Properties predicted by machine learning for real and hypothetical materials (not first-principles results):

When the (110) surface of Na2NbF6 (P42/mnm) (from the bulk band edges) is calculated with ML-HSE06 hybrid DFT, the ionization energy is 5.72 eV.
We ran ML-HSE06 hybrid DFT on the (010) surface of C3H6BiI2NS2 (C2/c) (from the bulk band edges) and found that its ionization energy is 6.37 eV.
We ran ML-HSE06 hybrid DFT on AgFMgTe(001) surface (P4/nmm) (from the bulk band edges) and found that its ionization energy is 5.28 eV.
We ran ML-HSE06 hybrid DFT on BaGeO5Sn(021) surface (C2/c) (from the bulk band edges) and found that its ionization energy is 7.41 eV.
We ran ML-HSE06 hybrid DFT on KLaO12P4(001) surface (P2_1) (from the bulk band edges) and found that its ionization energy is 9.51 eV.
When the (31-1) surface of Y2ZnMnO6 (C2/m) (from the bulk band edges) is calculated with ML-HSE06 hybrid DFT, the ionization energy is 7.29 eV.
When Ga2SeSi(101) surface (I-42d) (from the bulk band edges) is calculated with ML-r²SCAN+rVV10, the ionization energy is 4.98 eV.
When the (11-20) surface of La2ZnHfO6 (lanthanum zinc hafnium oxide) (R-3) (from the bulk band edges) is calculated with ML-HSE06 hybrid DFT, the ionization energy is 6.79 eV.
We ran ML-HSE06 hybrid DFT on the (11-1) surface of Ba35BeO36 (C2/m) (from the bulk band edges) and found that its ionization energy is 3.57 eV.
We ran ML-HSE06 hybrid DFT on the (110) surface of Dy2MoO6 (dysprosium molybdenum oxide) (P2/c) (from the bulk band edges) (remark: 4f levels left out) and found that its ionization energy is 7.80 eV.
When AgAsLi2S4(001) surface (I-42m) (from the bulk band edges) is calculated with ML-HSE06 hybrid DFT, the ionization energy is 6.33 eV.
We ran ML-HSE06 hybrid DFT on CO3Sr(01-18) surface (R-3c) (from the bulk band edges) and found that its ionization energy is 6.83 eV.
When the (100) surface of RbCrV2O7 (rubidium chromium vanadium oxide) (P2/c) (from the bulk band edges) is calculated with ML-HSE06 hybrid DFT, the ionization energy is 4.77 eV.
When Ba3O7Se(100) surface (P-4m2) (from the bulk band edges) is calculated with ML-r²SCAN+U, the ionization energy is 4.81 eV.
We ran ML-r2SCAN meta-GGA on the (012) surface of Zn3B7O13Cl (P1) (from the bulk band edges) and found that its ionization energy is 8.10 eV.
We ran ML-HSE06 hybrid DFT on H8Mn3O12Pt(102) surface (Amm2) (from the bulk band edges) and found that its ionization energy is 7.31 eV.